Estimates from a network trained on simulations for real and hypothetical materials (not first-principles results):

[ML-r²SCAN] Ni2ZrSb (P6_3/mmc): product of electrical resistivity ρ and carrier mean free path λ = 15.3 ×10⁻¹⁶ Ω m²
[ML-r²SCAN] CaNb2CSb (P4/mmm): product of electrical resistivity ρ and carrier mean free path λ = 18.8 ×10⁻¹⁶ Ω m²
[ML-r²SCAN] Mg2NiIr3Sn4 (P6_3/mmc): product of electrical resistivity ρ and carrier mean free path λ = 17.6 ×10⁻¹⁶ Ω m²
[ML-r²SCAN] Cu5MnSi (Cmcm): product of electrical resistivity ρ and carrier mean free path λ = 16.7 ×10⁻¹⁶ Ω m²